Estimates for ideal, clean interfaces

Ra(110) grown on BeSiN$_2$(010) was studied in ML-estimated r2SCAN+rVV10 (remark: this method failed a lab check: work of separation), where its interface separation energy equals 1.44 J/m^2.
Within ML-estimated r2SCAN+rVV10, FeAl$_6$(001) grown on NbRu(101) is found to have an interface separation energy of 3.73 J/m^2.
Within ML-estimated r2SCAN+rVV10, WN(0001) grown on cubic HfO$_2$(111) (remark: this method failed a lab check: work of separation) is found to have an interface separation energy of 2.38 J/m^2.
Hf$_2$Ge(101) grown on Ta$_2$C(0001) was studied in ML-estimated r2SCAN+rVV10, where its interface separation energy equals 4.13 J/m^2.
Within ML-estimated r2SCAN+rVV10, P213 PtAl(100) on Pm-3m YbPd(110) is found to have an interface separation energy of 2.56 J/m^2.
Pd(100) grown on CuTe(001) was studied in ML-estimated r2SCAN+rVV10, where its interface separation energy equals 1.93 J/m^2.
Within ML-estimated r2SCAN+rVV10, CoSi(100) grown on CuAl$_2$(211) is found to have an interface separation energy of 3.02 J/m^2.
AlB$_2$(0001) grown on Ti$_5$Si$_3$(10$\bar{1}$0) was studied in ML-estimated r2SCAN+rVV10, where its interface separation energy equals 4.76 J/m^2.
Within ML-estimated r2SCAN+rVV10, Cmcm LaRh(010) on I4/mmm Th2N2Te(103) (remark: this method failed a lab check: work of separation) is found to have an interface separation energy of 1.14 J/m^2.
Fm-3m YSb(100) on Imm2 Cu2GeTe3(010) was studied in ML-estimated r2SCAN+rVV10, where its interface separation energy equals 0.71 J/m^2.
Within ML-estimated r2SCAN+rVV10, Ga(111) grown on Ni$_3$N(10$\bar{1}$1) is found to have an interface separation energy of 4.14 J/m^2.
Mo$_2$C(010) grown on Nb$_4$O$_5$(100) was studied in ML-estimated r2SCAN+rVV10, where its interface separation energy equals 4.33 J/m^2.
Within ML-estimated r2SCAN+rVV10, ZrB$_{12}$(100) grown on K$_2$Se$_3$(010) (remark: this method failed a lab check: work of separation) is found to have an interface separation energy of 2.09 J/m^2.
Within ML-estimated r2SCAN+rVV10, Cr(110) on MoB(110) (α-MoB structure) (remark: this method has passed no lab check, and failed one on pairs that react) is found to have a work of interfacial separation per unit area of 3.89 J/m^2.
Cu$_3$Al(001) grown on Nb$_2$AlC(0001) was studied in ML-estimated r2SCAN+rVV10, where its interface separation energy equals 4.17 J/m^2.
Ti$_3$InN(110) grown on PbCl$_2$(100) was studied in ML-estimated r2SCAN+rVV10 (remark: this method failed a lab check: work of separation), where its interface separation energy equals 2.26 J/m^2.
Within ML-estimated r2SCAN+rVV10, tetragonal YSi$_2$(001) grown on bcc W(111) is found to have an interface separation energy of 4.47 J/m^2.
cubic ZnS(110) grown on Sr$_2$ZnN$_2$(001) was studied in ML-estimated r2SCAN+rVV10, where its interface separation energy equals 0.54 J/m^2.
Within ML-estimated r2SCAN+rVV10, Cu$_3$Sn(001) grown on BeO(10$\bar{1}$0) (remark: this method failed a lab check: work of separation) is found to have an interface separation energy of 0.77 J/m^2.
a film of Sr(111) on fluorite-structured ThO$_2$(111) was studied in ML-estimated r2SCAN+rVV10 (remark: this method failed a lab check: a work of adhesion's change between two substrates), where its work of interfacial separation per unit area equals 0.6 J/m^2.
Within ML-estimated r2SCAN+rVV10, Ti$_5$Te$_4$(110) grown on ScGe$_2$(001) is found to have an interface separation energy of 1.36 J/m^2.
Within ML-estimated r2SCAN+rVV10, Ti$_2$GaN(10$\bar{1}$0) grown on OsSb$_2$(010) (remark: this method failed a lab check: work of separation) is found to have an interface separation energy of 1.62 J/m^2.
ScPt$_3$(100) grown on Sr$_2$Ta$_2$O$_7$(010) was studied in ML-estimated r2SCAN+rVV10 (remark: this method failed a lab check: work of separation), where its interface separation energy equals 1.34 J/m^2.
Within ML-estimated r2SCAN+rVV10, PtSi(011) grown on ZnAs(001) (remark: this method failed a lab check: work of separation) is found to have an interface separation energy of 1.61 J/m^2.